Crystal, Symmetry, Theory, Double refraction
Ba3S2O9, "R-3c, #167", ML-r2SCAN, 0.022
SnN2S2, "C2/m, #12", ML-r2SCAN and r2SCAN+rVV10, 0.612
Bi2BaO4, "C2/m, #12", ML-HSE06, 0.190
Li10C14O25Cl2, "F23, #196", ML-HSE06, 0.021
C2H6MnO6, "P2_1/c, #14", ML-r2SCAN+U and HSE06, 0.078
PbSnTeO, "R3m, #160", "ML-HSE06+D3, of the electrons alone, at long wavelengths", 0.355
Y2SeS2, "Immm, #71", ML-HSE06, 0.150
Sr4TbAgW3S9, "C2, #5", ML-HSE06, 0.369
Ca2P2Te6, "C2/m, #12", ML-HSE06, 0.479
Zr2Fe2Ge9Te2Se2, "F-43m, #216", ML-HSE06, 0.061
YIn(BO3)2, "R-3, #148", ML-HSE06, 0.085
sodium germanate, "C2/c, #15", ML-HSE06, 0.044
BaY4Ti4O15, P-3c1, "ML-r2SCAN, of the electrons alone, at long wavelengths", 0.081
Mg6N2Se3, "P4/mnc, #128", ML-r2SCAN, 0.018
Yb2Pt2O7, "Fd-3m, #227", ML-r2SCAN and HSE06, 0.001
SrSn(PO4)2, "C2/m, #12", ML-HSE06, 0.032
Zn3Ge3As3P2, P-1, "ML-r2SCAN, of the electrons alone, at long wavelengths", 0.194
Y4Zn15W6O48, "Pnna, #52", ML-HSE06, 0.052
Li2Ir2NiS6, "Cc, #9", ML-r2SCAN, 0.961
Ta2Ga4Cu2NiO9, "Cc, #9", ML-HSE06, 0.265
BaNa2ZrS4, I222, ML-r2SCAN and r2SCAN+rVV10, 0.043
Ti3ZnCd2O9, P21, ML-r2SCAN, 0.081
zinc phosphorus triselenide, "C2/m, #12", ML-HSE06, 0.602
BiSb7S12, "C2/m, #12", ML-r2SCAN and r2SCAN+rVV10, 0.940